Learned estimates of DFT results for real and hypothetical materials (not calculations)

We ran ML-r2SCAN on Ca3Ga2O6 (calcium gallium oxide) [I4/mmm] and found that its universal anisotropy index (5G_V/G_R + K_V/K_R − 6) is 2.5.

When Ca8Pd7Pt2Rh intermetallic [Pna2_1] is calculated with ML-r2SCAN, the universal anisotropy index (5G_V/G_R + K_V/K_R − 6) is 0.4.